Neural-network predictions for materials that may not exist (not first-principles results):

* W5Sn2Ge8 in I4/mmm: ML-DFT-r2SCAN predicted band gap 0.0 eV
* PdNb4Se8 in P63/mmc: ML-DFT-r2SCAN predicted band gap 0.0 eV
* MnNiAlSi in F-43m: ML-DFT-r2SCAN predicted band gap 0.0 eV
* KTaTe2 in R-3m: ML-r2SCAN+rVV10 predicted band gap 0.0 eV
* LaSiHBrF3 in Pm: ML-DFT-r2SCAN predicted band gap 3.1 eV
* Hf2Sc3CrB4N4 in P4/mmm: ML-DFT-r2SCAN predicted band gap 0.0 eV
* Mn2Fe8Co3Sn6Au5 in Pnma: ML-DFT-r2SCAN predicted band gap 0.0 eV
* V2GaBO8 in R3: ML-DFT-r2SCAN predicted band gap 3.4 eV
* Ag4B4TeLa7 in P1: ML-DFT-r2SCAN predicted band gap 0.0 eV
* RbInMo2O8 in P-3m1: ML-DFT-r2SCAN predicted band gap 4.7 eV
* Tm2Te2S in P31m: ML-r2SCAN+rVV10 (remark: 4f levels left out) predicted band gap 1.1 eV
* Ca4Mg2Be3N6 in P-4: ML-DFT-r2SCAN predicted band gap 2.4 eV
* Ca10HfNi12Te in P63mc: ML-DFT-r2SCAN predicted band gap 0.0 eV
* CaLaInSn in P-6m2: ML-DFT-r2SCAN predicted band gap 0.0 eV
* Y2Pd3ZnSn4 in P-4m2: ML-DFT-r2SCAN predicted band gap 0.0 eV
* CaP2O6 in P-1: ML-DFT-r2SCAN predicted band gap 6.4 eV
* LiIr2Pt2 in P-3m1: ML-DFT-r2SCAN predicted band gap 0.0 eV
* Li2GdTiRhCl12 in R3: ML-r2SCAN+rVV10 predicted band gap 1.8 eV
* Ca3AlS4F in I4/m: ML-r2SCAN+rVV10 predicted band gap 3.5 eV
* CuC2N8·H2O in C2/c: ML-DFT-r2SCAN predicted band gap 1.5 eV
* YMn2Al9 in P6/mmm: ML-DFT-r2SCAN predicted band gap 0.0 eV
* InAl2CrS6 in C2/c: ML-DFT-r2SCAN predicted band gap 1.5 eV
* CuMg2AlSe4 in Cm: ML-DFT-r2SCAN predicted band gap 1.0 eV
* HfPbCl6 in C2/m: ML-r2SCAN+U+rVV10 predicted band gap 3.8 eV